Estimated by a model fitted to DFT

| Compound | Theory | Remark | Result |
|---|---|---|---|
| tantalum iridium telluride (001) (Pmn21) grown on zirconium monotelluride (10-10) (P-6m2) | ML-estimated r2SCAN+rVV10 | - | separation work 0.3 J/m^2 |
| vanadium monoboride (010) (Cmcm) grown on barium selenide (100) (Fm-3m) | ML-estimated r2SCAN+rVV10 | this method failed a lab check: work of separation | separation work 1.34 J/m^2 |
| titanium(0001)/Ti-terminated Ti2GaC(0001) (211 MAX structure) stack | ML-estimated r2SCAN+rVV10 | this method has passed no lab check, and failed one on pairs that react | ideal work of separation (W_sep) 4.39 J/m^2 |
| Ba3Nb2O8(0001) (R-3m) grown on 4H silicon carbide (10-10) | ML-estimated r2SCAN+rVV10 | - | separation work 1.29 J/m^2 |
| HoMg(110) (Pm-3m) grown on zirconia(110) (Fm-3m) | ML-estimated r2SCAN+rVV10 | this method failed a lab check: work of separation | separation work 2.34 J/m^2 |
| BiGaO3(001) (Pcca) grown on Na2HgO2(001) (I4/mmm) | ML-estimated r2SCAN+rVV10 | - | separation work 0.4 J/m^2 |
| Pnma Cs2S(100) on Fm-3m MgS(100) | ML-estimated r2SCAN+rVV10 | - | separation work 0.26 J/m^2 |
| calcium fluoride (111) (Fm-3m) grown on zinc selenide (111)A (F-43m) | ML-estimated r2SCAN+rVV10 | - | separation work 0.73 J/m^2 |
| Co2FeAl(110) (Fm-3m) grown on iron diselenide (101) (Pnnm) | ML-estimated r2SCAN+rVV10 | this method failed a lab check: work of separation | separation work 2.19 J/m^2 |
| Pnnm Pd2B(110) on Pm-3m NbO(100) | ML-estimated r2SCAN+rVV10 | - | separation work 3.14 J/m^2 |
| ruthenium aluminide (110)/Al-terminated vanadium aluminum carbide (0001) (211 MAX structure) stack | ML-estimated r2SCAN+rVV10 | this method has passed no lab check, and failed one on pairs that react | ideal work of separation (W_sep) 4.03 J/m^2 |
| scandium(0001)/B-terminated yttrium diboride (0001) (aluminium diboride structure) stack | ML-estimated r2SCAN+rVV10 | this method has passed no lab check, and failed one on pairs that react | ideal work of separation (W_sep) 7.22 J/m^2 |